These calculated values have been blurred a little, so none is exact

| Crystal | Case | Theory | Remark | Binding energy of the complex (V_{Hf}^2- + Li_{i}^+ ⇌ (V_{Hf}-Li_{i})^-, isolated defects minus complex) [eV] |
|---|---|---|---|---|
| monoclinic hafnium(IV) oxide | vacancy on the hafnium sublattice neighboring the lithium interstitial | approximate hybrid DFT (HSE06) | the host may rearrange around v_Hf(-2) | 3.24 |